* Ca$_{3}$CrN$_{4}$ [Pnma, orthorhombic], neutral vacancy on the N sublattice ($\mathrm{V_{N}}$), N-rich: ML-r²SCAN formation enthalpy 2.6 eV
* HfGaIn [F-43m], neutral In vacancy, In-rich: ML-LDA formation enthalpy 0.9 eV
* Ge$_{3}$Te$_{2}$S$_{6}$ [Cccm, orthorhombic], neutral vacancy on the Ge sublattice ($\mathrm{V_{Ge}}$), Ge-rich: ML-r2SCAN+rVV10 formation enthalpy 1.4 eV
* ScO(NO3) [I4/m], neutral Sc vacancy, Sc-rich: ML-r²SCAN formation enthalpy 14.2 eV
* Sc6Ir7Ga16 [Fm-3m], neutral Ir vacancy, Ir-rich: ML-r²SCAN formation enthalpy 1.2 eV
* YIr$_{2}$Cu$_{2}$O$_{4}$Se$_{2}$ [I4/mmm, tetragonal], neutral vacancy on the Se sublattice ($\mathrm{V_{Se}}$), Se-rich: ML-r2SCAN+rVV10 formation enthalpy 2.3 eV
* Ca$_{5}$ZnO$_{6}$ [C2, monoclinic], neutral vacancy on the O sublattice ($\mathrm{V_{O}}$), O-rich: ML-r²SCAN formation enthalpy 5.9 eV
* Ba$_{3}$Y$_{2}$Ni$_{2}$PtO$_{10}$ [C2/m, monoclinic], neutral vacancy on the O sublattice ($\mathrm{V_{O}}$), O-rich: ML-r²SCAN formation enthalpy 3.2 eV
* HfGeTe3 [Pnma], neutral Te vacancy, Te-rich: ML-r2SCAN+rVV10 formation enthalpy 2.1 eV
* CaLaFeSnO$_{6}$ [Pc, monoclinic], neutral vacancy on the O sublattice ($\mathrm{V_{O}}$), O-rich: ML-r2SCAN+U formation enthalpy 4.6 eV
* PdPt$_{3}$ [Amm2, orthorhombic], neutral vacancy on the Pt sublattice ($\mathrm{V_{Pt}}$), Pt-rich: ML-r²SCAN formation enthalpy 0.6 eV
* ZrPt$_{2}$ [Fd$\bar{3}$m, cubic], neutral vacancy on the Pt sublattice ($\mathrm{V_{Pt}}$), Pt-rich: ML-r²SCAN formation enthalpy 2.3 eV
* YHf$_{3}$N$_{4}$ [C2/m, monoclinic], neutral vacancy on the N sublattice ($\mathrm{V_{N}}$), N-rich: ML-r²SCAN formation enthalpy 3.9 eV
* Sc$_{9}$Mg$_{5}$Ni$_{4}$ [Amm2, orthorhombic], neutral vacancy on the Mg sublattice ($\mathrm{V_{Mg}}$), Mg-rich: ML-r²SCAN formation enthalpy 1.2 eV
* MgRh$_{2}$Zn$_{8}$ [C2/m, monoclinic], neutral vacancy on the Mg sublattice ($\mathrm{V_{Mg}}$), Mg-rich: ML-r²SCAN formation enthalpy 1.1 eV
* Na2Sr3ZrGe5O16 [P-1], neutral O vacancy, O-rich: ML-r²SCAN formation enthalpy 3.4 eV
* SrGd$_{2}$O$_{4}$ [Pnma, orthorhombic], neutral vacancy on the O sublattice ($\mathrm{V_{O}}$), O-rich: ML-r²SCAN formation enthalpy 6.9 eV
* barium tungsten oxide [P4$_{2}$/m, tetragonal], neutral vacancy on the O sublattice ($\mathrm{V_{O}}$), O-rich: ML-r²SCAN formation enthalpy 5.3 eV
* BaZnSe$_{2}$O$_{7}$ [P4mm, tetragonal], neutral vacancy on the Se sublattice ($\mathrm{V_{Se}}$), Se-rich: ML-r²SCAN formation enthalpy 4.6 eV
* In$_{4}$SbP$_{3}$ [P$\bar{4}$3m, cubic], neutral vacancy on the P sublattice ($\mathrm{V_{P}}$), P-rich: ML-r2SCAN+rVV10 formation enthalpy 2.5 eV
* Sc5GeSe5 [C2/m], neutral Se vacancy, Se-rich: ML-r²SCAN formation enthalpy 4.3 eV
* MgTi$_{4}$SnC$_{2}$ [P$\bar{6}$m2, hexagonal], neutral vacancy on the Ti sublattice ($\mathrm{V_{Ti}}$), Ti-rich: ML-r²SCAN formation enthalpy 4.0 eV
* Ti2GeO6 [P42/mnm], neutral O vacancy, O-rich: ML-r²SCAN formation enthalpy 4.5 eV
* thallium(III) oxide fluoride [Fddd, orthorhombic], neutral vacancy on the O sublattice ($\mathrm{V_{O}}$), O-rich: ML-r²SCAN formation enthalpy 1.4 eV
* Y$_{4}$Sc$_{6}$Nb$_{15}$N$_{20}$ [R$\bar{3}$m, rhombohedral], neutral vacancy on the Sc sublattice ($\mathrm{V_{Sc}}$), Sc-rich: ML-r²SCAN formation enthalpy 4.3 eV
* Cr5Ag3 [I4/mcm], neutral Ag vacancy, Ag-rich: ML-r²SCAN formation enthalpy 0.9 eV
* SrBa2O3 [Immm], neutral O vacancy, O-rich: ML-r²SCAN formation enthalpy 6.2 eV
* Sr3Rh2Zn9 [Immm], neutral Sr vacancy, Sr-rich: ML-r²SCAN formation enthalpy 2.4 eV
* Nb$_{4}$Ga$_{2}$PIrO$_{17}$ [P4/mmm, tetragonal], neutral vacancy on the O sublattice ($\mathrm{V_{O}}$), O-rich: ML-r²SCAN formation enthalpy 3.4 eV
* CaPd$_{2}$In$_{5}$ [Immm, orthorhombic], neutral vacancy on the In sublattice ($\mathrm{V_{In}}$), In-rich: ML-r²SCAN formation enthalpy 1.0 eV
* Al7GaS8 [P21/c], neutral Al vacancy, Al-rich: ML-r2SCAN+rVV10 formation enthalpy 2.1 eV
* BaGaIO$_{6}$ [P2$_{1}$2$_{1}$2$_{1}$, orthorhombic], neutral vacancy on the O sublattice ($\mathrm{V_{O}}$), O-rich: ML-r²SCAN formation enthalpy 1.7 eV